Neural-network predictions (not first-principles results):

Within ML-r²SCAN, from the Fermi surface, YHfAl (space group Pnma) is found to have a mean plasma energy ħω_p of 2.19 eV.

Within ML-r²SCAN+rVV10, a-Ta0.33Ti0.29Te0.21Si0.17Ox (remark: a learned potential made the glass) is found to have a ΔE_form of -2.70 eV atom⁻¹.

amorphous Co66Ti22Hf12 oxide was studied in ML-r²SCAN+rVV10 (remark: a learned potential made the glass), where its density equals 5.89 g/cm3.

Within ML-DFT-r2SCAN, LaMg2H2Se2Br5 (space group P-1) is found to have a CBM effective mass of 4.3 mₑ.

Within ML-DFT-r2SCAN, Ni0.81Si0.19 metallic glass (remark: a learned potential made the glass) is found to have a density of 8.16 g/cm3.

Within ML-HSE06 + spin-orbit coupling, In0.1875Ga0.8125As0.5625P0.4375/Al0.1875Ga0.8125As0.875P0.125 on GaAs(001) (remark: this method failed a lab check) is found to have a valence band offset (In0.1875Ga0.8125As0.5625P0.4375 relative to Al0.1875Ga0.8125As0.875P0.125) of -0.02 eV.

Within ML-r²SCAN with HSE06 band edges, Cr on Al's site in Al2GeO4F2 (space group Pnma) (in the growth that favours it most) (remark: further charges may be stable) is found to have a defect formation energy with EF halfway between the VBM and CBM of 0.17 eV.

Ag6Au5In (space group Immm) was studied in ML-DFT-r2SCAN, where its E_f equals -0.09 eV atom⁻¹.